{"formula": "NiCO3", "sg": "R3m", "xc": "ML-r²SCANh", "estimated smallest valence-to-conduction band separation at the same k-point [eV]": 4.68}
{"formula": "Gd4Hf3O12", "sg": "P-1", "xc": "ML-r²SCAN", "estimated smallest valence-to-conduction band separation at the same k-point [eV]": 4.71}
{"formula": "KMg2CoH8", "sg": "P-3m1", "xc": "ML-HSE06", "estimated smallest valence-to-conduction band separation at the same k-point [eV]": 3.80}
{"formula": "NaAuTaN3", "sg": "P6_3mc", "xc": "ML-HSE06", "estimated smallest valence-to-conduction band separation at the same k-point [eV]": 2.12}